Machine-learning estimates, not calculations

ML-r2SCAN gives the As interstitial in charge state -1 in orthorhombic YF3 a migration enthalpy of 0.68 eV.
surrogate HSE06 predicts that Br on the O site paired with a O vacancy carrying total charge +1 in La2O3 (hexagonal) has a long-range migration barrier of 2.82 eV.
ML-predicted r2SCAN predicts that diffusing Al interstitials carrying total charge +1 in ZrSiO4 (zircon-type) has a migration barrier of 1.2 eV.
surrogate r2SCAN gives migration of interstitial La in SiGe [F-43m] (ordered zinc-blende, charge +1) a migration energy of 1.69 eV.
ML-r2SCAN gives substitutional S on the Te sublattice diffusing with a Te vacancy in the +2 charge state in zinc-blende ZnTe a migration energy of 1.46 eV.
ML-estimated HSE06 predicts that Ru(i)(+2) in orthorhombic Si2N2O has a migration barrier of 0.88 eV.
surrogate HSE06 predicts that diffusing Ru interstitials carrying total charge +4 in α-Al2O3 has a hopping barrier for long-range diffusion of 4.53 eV.
ML-estimated r2SCAN predicts that migration of interstitial calcium in LaAlO3 [R-3c] (rhombohedral, charge +2) has a hopping barrier for long-range diffusion of 1.57 eV.